# Values estimated by a neural network for real and hypothetical materials (not calculations)

crystal  method  remark  low-frequency dielectric constant
non-crystalline Hf₀.₆₅Zr₀.₂₅Al₀.₁O₁.₉₅  ML-r2SCAN meta-GGA  a learned potential made the glass  19.5
non-crystalline hafnium zirconium oxynitride (Hf₀.₉₃Zr₀.₀₇O₀.₄₁₂N₁.₀₅₉)  ML-r2SCAN meta-GGA  a learned potential made the glass  26.6